Machine-learning estimates, not calculations

| compound | space group | system | method | remark | result |
|---|---|---|---|---|---|
| zinc-blende AlAs | - | Fe-on-Al substitution directly beside the Te-on-As substitution | ML-predicted HSE06 | - | energy released by the reaction Fe_Al(-1) + Te_As(+1) → Fe_Al–Te_As(0) 0.74 eV |
| beta-Si3N4 | - | Y on the Si sublattice and interstitial C on neighbouring sites | ML-HSE06 | - | binding energy (positive if they attract) (Y_Si(-1) + C_i(-2) → Y_Si–C_i(-3)) -0.43 eV |
| Hf0.5Zr0.5O2 in hafnia's polar orthorhombic form, with Hf and Zr in alternate (001) planes | - | B substituting for Hf and the Ag-on-Hf substitution side by side | ML-predicted HSE06 | - | binding energy of the -4 complex 0.24 eV |
| monoclinic ZrO2 | - | Li_Zr-Sn_Zr pair | estimated HSE06 | shallow levels aren't counted | transition level above valence band (0/-1) 1.08 eV |
| zinc-blende InP | - | 1NN complex of substitutional W on the In site with O substituting for P | ML-HSE06 | - | association energy for O_P(+1) + W_In(+1) → O_P–W_In(+2) 0.42 eV |
| wurtzite GaN | P63mc | Ti_Ga-Li_i pair | ML-estimated HSE06 | shallow levels aren't counted | position of the +2/+1 level above the VBM 2.32 eV |
| diamond-cubic Ge | Fd-3m | substitutional In on the Ge site next to the Zn-on-Ge substitution | ML-predicted HSE06 | - | binding energy, neutral complex from neutral partners 0.06 eV |
| GeO2 | - | Al interstitial [+1], rutile | ML-estimated r2SCAN | - | long-range migration barrier 1.57 eV |
| cubic Y2O3 | - | Zn atom occupying an Y site paired with a vacant O site | surrogate HSE06 | - | binding energy of the 0 complex 1.02 eV |
| MoS2 | P63/mmc | interstitial Ta atom, q = +2, bulk 2H | ML-estimated r2SCAN | - | migration barrier 1.57 eV |
| zinc-blende GaP | - | Ru_int carrying total charge +3 | ML-r2SCAN | - | migration enthalpy 1.43 eV |
| HfO2 | Pca21 | Mg on Hf's site next to interstitial Cr | ML-HSE06 | shallow levels aren't counted | location of ε(-3/-4) above the valence band edge 5.71 eV |
| Si2N2O | Cmc21 | Te_N substitutional defect and B substituting for Si on neighbouring sites | ML-predicted HSE06 | - | binding energy (positive if they attract) (between neutral defects) 6.17 eV |
| LaAlO3 | R-3c | In migration by the interstitial mechanism, rhombohedral, charge +3 | ML-estimated HSE06 | - | migration barrier 1.18 eV |
| litharge-type SnO | - | Mo on Sn's site next to interstitial H | estimated HSE06 | - | binding energy of the complex formed via Mo_Sn(0) + H_i(+1) → Mo_Sn–H_i(+1) 0.29 eV |
| α-Al2O3 | - | Be-on-Al substitution paired with Hf occupying one Al site at nearest-neighbour distance | ML-HSE06 | - | reaction energy gain for Be_Al(+1) + Hf_Al(+1) → Be_Al–Hf_Al(+2) 0.04 eV |